Machine-learning estimates, not calculations

When a film of Im-3m W(100) on Fm-3m LiCl(100) is calculated with estimated r2SCAN+rVV10 (remark: this method failed a lab check: work of separation), the interfacial work of separation is 0.7 J/m^2.
When Fm-3m HoTe(100) on I4/mmm Y2BiO2(001) is calculated with estimated r2SCAN+rVV10, the interfacial work of separation is 1.4 J/m^2.
We ran estimated r2SCAN+rVV10 on a film of P63/mmc Sr(10-10) on Imm2 Cu2GeTe3(101) and found that its interfacial work of separation is 1.5 J/m^2.
We ran estimated r2SCAN+rVV10 on I4/mcm Hf2Si(001) on I4/mmm WSi2(001) and found that its interfacial work of separation is 4.5 J/m^2.
We ran estimated r2SCAN+rVV10 on a film of Pa-3 SrN2O6(110) on P-43m Cu3TaSe4(110) and found that its interfacial work of separation is 0.6 J/m^2.
When a film of P63/mmc Pr(0001) on P-6m2 LiPd(0001) is calculated with estimated r2SCAN+rVV10, the interfacial work of separation is 3 J/m^2.
We ran estimated r2SCAN+rVV10 on a film of P6222 TaGe2(10-10) on P-3m1 SnSe2(0001) (remark: this method failed a lab check: work of separation) and found that its interfacial work of separation is 1.5 J/m^2.
When a film of R-3m Ba2NF(0001) on Pm-3m KZnF3(100) is calculated with estimated r2SCAN+rVV10, the interfacial work of separation is 0.9 J/m^2.
We ran estimated r2SCAN+rVV10 on P4/nmm InBi(001) on P-3m1 Ge2As2Te5(0001) (remark: this method failed a lab check: work of separation) and found that its interfacial work of separation is 0.3 J/m^2.
When a film of P21/c MoO2(010) on R-3m PtCoO2(01-12) is calculated with estimated r2SCAN+rVV10, the interfacial work of separation is 1 J/m^2.
When Sr(111) on a SiC(11−20) (4H type) substrate is calculated with estimated r2SCAN+rVV10 (remark: this method failed its lab check), the interfacial work of separation is 2.1 J/m^2.
When Fd-3m YPt2(110) on P3221 SiO2(10-10) is calculated with estimated r2SCAN+rVV10 (remark: this method failed a lab check: work of separation), the interfacial work of separation is 2.8 J/m^2.
When Ru(0001) on a β-NaFeO2-type LiGaO2(010) substrate is calculated with estimated r2SCAN+rVV10 (remark: this method failed a lab check: a work of adhesion's change between two substrates), the interfacial work of separation is 1.8 J/m^2.
When a film of Fm-3m ScSe(100) on P-3m1 HfSe2(0001) is calculated with estimated r2SCAN+rVV10 (remark: this method failed a lab check: work of separation), the interfacial work of separation is 0.6 J/m^2.
We ran estimated r2SCAN+rVV10 on a film of Im-3m Mo(110) on P6222 CrSi2(10-10) (remark: this method failed a lab check: work of separation) and found that its interfacial work of separation is 4.7 J/m^2.
We ran estimated r2SCAN+rVV10 on Fm-3m BaF2(111) on P63mc MgTe(10-10) and found that its interfacial work of separation is 0.8 J/m^2.